Estimates, from a fitted model

Table. ML-estimated lattice thermal conductivity [W m⁻¹ K⁻¹].
Cd3Ge2K2S8, 1.00
Eu0.94Fe3.97Ru0.03Sb12.08, 1.63
CdK2SnTe4, 0.51
YbCd2P2, 3.35
Fe3K2S4, 2.49
GeAsSe3, 1.38
Ag2CdS4Si, 0.63
Sr7.907Ba0.1Ge2.043Bi7.949Se24, 0.51